Surrogate-model predictions

{"formula": "cubic Pd(100) on rhombohedral RbHoS2(0001)", "xc": "surrogate r²SCAN+rVV10", "remark": "this method failed a lab check: work of separation", "work per unit area to separate the interface into two free surfaces [J/m2]": 0.44}
{"formula": "rhombohedral AgScO2(01-12) on orthorhombic Ca2SnO4(101)", "xc": "surrogate r²SCAN+rVV10", "work per unit area to separate the interface into two free surfaces [J/m2]": 1.06}